Learned estimates of DFT results for possibly hypothetical materials (not simulated directly)

Mg2Co3O8 [C2/m] / ML-hybrid DFT (HSE06) / estimated bandgap energy: 2.0 eV
Cl2FP [Pnma] / ML-hybrid DFT (HSE06) / estimated bandgap energy: 5.3 eV
Co6H6N6O3 [P21/m] / ML-hybrid DFT (HSE06) / estimated bandgap energy: 2.3 eV
AgCuSb2Se4 [C2/c] / ML-hybrid DFT (HSE06) / estimated bandgap energy: 1.2 eV
ReCl4 (rhenium tetrachloride) [P21/c] / ML-hybrid DFT (HSE06) / estimated bandgap energy: 2.3 eV
CsSe3TbZn [Cmcm] / ML-hybrid DFT (HSE06) (remark: 4f levels left out) / estimated bandgap energy: 3.1 eV
Mo6SrTe8 [R-3] / ML-hybrid DFT (HSE06) / estimated bandgap energy: 0.0 eV
Rb2ZnPb [P42/m] / ML-hybrid DFT (HSE06) / estimated bandgap energy: 0.5 eV
AgNaSc2Se4 [R-3m] / ML-G0W0 with spin-orbit coupling / estimated bandgap energy: 2.2 eV
Ba3CuO6Pu [C2/c] / ML-hybrid DFT (HSE06) / estimated bandgap energy: 3.0 eV
Ag8Te6Zr [R-3] / ML-hybrid DFT (HSE06) / estimated bandgap energy: 1.0 eV
Ca3Ti3Mn2Cu2Bi5 [R-3m] / ML-hybrid DFT (HSE06) / estimated bandgap energy: 0.0 eV
CaNi4P3 [P4/mmm] / ML-hybrid DFT (HSE06) / estimated bandgap energy: 0.0 eV
C6Ca3PaSc2 [C2/m] / ML-hybrid DFT (HSE06) / estimated bandgap energy: 0.0 eV
F12GeHfSr2 [Pmn21] / ML-hybrid DFT (HSE06) / estimated bandgap energy: 8.5 eV
Ge2O7SnZr [C2] / ML-HSEsol / estimated bandgap energy: 3.9 eV
La2CoTiO6 [R-3] / ML-hybrid DFT (HSE06) / estimated bandgap energy: 3.7 eV
Bi6CuO12Pd [Cmc21] / ML-hybrid DFT (HSE06) / estimated bandgap energy: 1.8 eV
DyLiTe2 [P-421m] / ML-HSEsol (remark: 4f levels left out) / estimated bandgap energy: 1.6 eV
Cd2Ni3TeO8 [P4332] / ML-hybrid DFT (HSE06) / estimated bandgap energy: 2.6 eV
AlCrNiO4 [Imma] / ML-hybrid DFT (HSE06) / estimated bandgap energy: 4.3 eV
O8Ta3Tl [P-3m1] / ML-hybrid DFT (HSE06) / estimated bandgap energy: 4.0 eV
CaO2 (calcium peroxide) [I41/acd] / ML-hybrid DFT (HSE06) / estimated bandgap energy: 5.2 eV
F7Tl2U [C2/c] / ML-hybrid DFT (HSE06) / estimated bandgap energy: 3.4 eV
FeGa2O4 [P-3m1] / ML-DD-RSH-CAM with spin-orbit coupling / estimated bandgap energy: 2.5 eV
F5GeRb [Imma] / ML-DD-r2SCANH with spin-orbit coupling / estimated bandgap energy: 11.3 eV
Cs2EuIO6 [Fm-3m] / ML-hybrid DFT (HSE06) / estimated bandgap energy: 2.7 eV
Li2MgZnAs2 [P-4m2] / ML-hybrid DFT (HSE06) / estimated bandgap energy: 1.7 eV
Ho2O4SeSi [Pbcm] / ML-hybrid DFT (HSE06) (remark: 4f levels left out) / estimated bandgap energy: 3.6 eV
Rb3PO4 [Pmn21] / an ML model of an optimally tuned hybrid / estimated bandgap energy: 7.3 eV
B4O3N2 [C2/c] / ML-GW (G₀W₀@r2SCAN) / estimated bandgap energy: 7.7 eV
S6Tl2UV2 [I4] / ML-PBE0 / estimated bandgap energy: 1.9 eV